| Compound | Symmetry | System | Functional | Remark | Result |
|---|---|---|---|---|---|
| Hf(0001) contact to monolayer MoSe₂ | - | - | ML-r²SCAN+rVV10 | - | work of separation without relaxation 2.11 J/m2 |
| Ba6Bi3Sb | P21/c | - | ML-r²SCAN+rVV10 | without LO-TO splitting | ω_max(Γ) 138 cm-1 |
| K₄Mn₄VCd₆Cl₂₂ | Pmm2 | - | ML-r²SCAN+rVV10 | - | shear modulus G 13.2 GPa |
| CsSiGeO₆ | P1 | - | ML-DFT-r2SCAN | - | ε(0) 6.38 |
| 2L-TiAs₂ | - | - | ML-r²SCAN+rVV10 | this method failed a lab check | work of adhesion 0.433 J/m2 |
| (100) RhPd₃Na₈ surface | P2/m | - | ML-r²SCAN+rVV10 | - | E_surf 0.44 J/m2 |
| In₀.₁₈₇₅Al₀.₃₇₅Ga₀.₄₃₇₅As/InP (substrate: In₀.₃₇₅Al₀.₆₂₅As(001)) | - | - | ML-HSE06 with spin–orbit coupling | this method failed a lab check | CBM of InP relative to In₀.₁₈₇₅Al₀.₃₇₅Ga₀.₄₃₇₅As -0.24 eV |
| (011̄8) YMgCu₁₀ surface | R3m | - | ML-DFT-r2SCAN | - | E_surf 1.52 J/m2 |
| fcc Sr | - | single silver impurity atom | ML-DFT-r2SCAN | - | solution energy E_sol (elemental solute reference) 0.26 eV |
| HfH₉C₇O₉F | P1 | - | ML-DFT-HSE06 | - | predicted band-gap energy 4.75 eV |
| WRh₃In₂ | Im3̄ | - | ML-DFT-r2SCAN | - | bulk modulus 199 GPa |
| AlSb₀.₀₆₂₅As₀.₉₃₇₅/AlP (substrate: Al₀.₈₁₂₅Ga₀.₁₈₇₅P(110)) | - | - | ML-HSE06 with spin–orbit coupling | this method failed a lab check | VBM of AlAs₀.₉₃₇₅Sb₀.₀₆₂₅ relative to AlP 0.97 eV |
| CaBa₂SnTe₂Se₂ | Cm | - | ML-r²SCAN+rVV10 | - | predicted band-gap energy 1.21 eV |
| Co(0001) on top of Sc₂O₃(110) (bixbyite structure) | - | - | ML-r²SCAN+rVV10 with HSE06 band edges | - | n-SBH 2.24 eV |
| GaSb/Cd₀.₆₂₅Mg₀.₃₇₅Se₀.₉₃₇₅Te₀.₀₆₂₅ (substrate: AlSb(110)) | - | - | ML-HSE06 with spin–orbit coupling | this method failed a lab check | VBM of GaSb relative to Cd₀.₆₂₅Mg₀.₃₇₅Se₀.₉₃₇₅Te₀.₀₆₂₅ 1.68 eV |
| C₁₈H₁₄Cl₂PdSe₂ | P1̄ | - | ML-r²SCAN+rVV10 | - | CBM effective mass 5.3 mₑ |
| BAsO₄ | I4̄ | - | ML-DFT-HSE06 | - | ε_inf 2.78 |
| Hg₃MnGa₂S₂F₆ | P1̄ | - | ML-HSEsol | - | predicted band-gap energy 1.35 eV |
| amorphous Ti41Sc30B16Bi13 oxide | - | - | ML-r²SCAN+rVV10 | a learned potential made the glass | per-atom formation energy -3.10 eV/atom |
| P | P1̄ | substitutional Ge impurity | ML-r²SCAN+rVV10 with HSE06 band edges | further charges may be stable | acceptor ionization energy (0/-) 1.09 eV |
| amorphous niobium tungsten silicon oxynitride (Nb₀.₆₄W₀.₂Si₀.₁₆O₀.₉₁₃N₁.₀₇₁) | - | - | ML-DFT-r2SCAN | a learned potential made the glass | ε_s 23.5 |
| RhSb₂ | P2₁/c | N substituting for Sb | ML-r²SCAN with HSE06 band edges | further charges may be stable | acceptor ionization energy (0/-) 0.22 eV |
| (0001) Cu₂AgSi surface | P6₃/mmc | - | ML-DFT-r2SCAN | - | energy of adsorption of H₂O (r²SCAN meta-GGA) -0.38 eV |
| amorphous strontium germanium lanthanum oxynitride (Sr₀.₆₁Ge₀.₂₂La₀.₁₇O₀.₆₅₂N₀.₄₃₅) | - | - | an ML model of a learned potential | - | density 4.57 g/cm3 |